Within ML-r2SCAN+rVV10 with HSE06 band edges, a Fm-3m Co(111)/P6_3mc AlN(10-10) Schottky contact, fit 4 (remark: this method failed a lab check) is found to have an electron barrier of 3.00 eV.

amorphous 82.4SnO2·12.4Ga2O3·5.3In2O3 was studied in ML-r2SCAN+rVV10 (remark: a learned potential made the glass), where its density equals 6.42 g/cm³.

amorphous Y38Si36Mg26 oxide was studied in ML-DFT-r2SCAN (remark: a learned potential made the glass), where its formation energy equals -3.29 eV/atom.

Within ML-r2SCAN+rVV10, La53Ta31C16 metallic glass (2.218 g/cc) (remark: a learned potential made the glass) is found to have a Young's modulus of 50.2 GPa.

Within ML-DFT-HSE06, LiF (Fm-3m) is found to have an electronic permittivity of 1.99.

Within an ML model of a dielectric-dependent hybrid + SOC, a PbZr0.25Sn0.75O3/LaInO3 heterostructure, strained to PbZr0.25Sn0.75O3 (001) (remark: this method failed a lab check) is found to have an electron barrier from the first layer into the second of 0.60 eV.

Within an ML model of a dielectric-dependent hybrid + SOC, a LaGa0.75Sc0.25O3/NaTaO3 heterostructure, strained to PrScO3 (001) (remark: this method failed a lab check) is found to have a hole barrier from the first layer into the second of 0.01 eV.

Within ML-r2SCAN+rVV10, the orthorhombic Pd2OSb (110) surface (Pmc2_1) is found to have a work function of 4.81 eV.

Within ML-DFT-r2SCAN, the BeCu/In2AsP(110) interface is found to have an interface energy of 1.16 J/m².

trigonal NiPd2Te2 (P321) was studied in ML-DFT-r2SCAN, where its energy of formation equals -0.27 eV per atom.

monoclinic Ba3MgSn2O6 (Pm) was studied in ML-DFT-r2SCAN, where its hole mass equals 1.01 m_e.

Within ML-r2SCAN+rVV10, Si4GeAs6Se (C2/m) is found to have an estimated band gap of 0.75 eV.

the MoSi-terminated W5Si3-type Mo5Si3(110)/Ca(111) interface was studied in ML-r2SCAN+rVV10 (remark: this method failed a lab check), where its work of separation equals 2.34 J/m².

Within ML-r2SCAN+rVV10, Fm-3m TiN(100) on an I-42d CuGaSe2(110) substrate (remark: this method failed a lab check) is found to have a work of separation of 0.80 J/m².

monoclinic C10H8FeCl3O2 (P2/c) was studied in ML-r2SCAN+rVV10, where its energy of formation equals -0.30 eV per atom.

Within ML-r2SCAN with HSE06 band edges, Sc on Sn's site in Be2SnSiP4 (I-4) (in the growth that favours it most) (remark: further charges may be stable) is found to have a formation energy with Fermi level in mid gap of 1.73 eV.

Within ML-DFT-r2SCAN, the monoclinic Y2Sc4SbS5 (10-1) surface (C2/m) is found to have a work function of 2.88 eV.

amorphous 82.4TeO2·17.6Al2O3 was studied in an ML model of a learned potential, where its density equals 4.23 g/cm³.

Within ML-r2SCAN+rVV10 with HSE06 band edges, a R-3m B13C2(01-12)/Fm-3m HfO2(110) Schottky contact (remark: this method failed a lab check) is found to have an electron barrier of 1.45 eV.

Co78Si10B8P4 metallic glass was studied in ML-DFT-r2SCAN (remark: a learned potential made the glass), where its formation energy equals -0.03 eV/atom.

Within ML-DFT-r2SCAN, a neutral missing Au atom in trigonal TiAu2As2 (P-3m1) (at the Au-rich extreme) is found to have a defect formation energy of 0.03 eV.

Within ML-DFT-HSE06, tetragonal rhodium vanadate (I4_1md) is found to have an electronic permittivity of 11.3.

trigonal Zr4As5 (P-3m1) was studied in ML-DFT-r2SCAN, where its plasma frequency equals 3.11 eV.

a-Zn8Sb59Se33 was studied in ML-r2SCAN+rVV10 (remark: a learned potential made the glass), where its formation energy equals -0.09 eV/atom.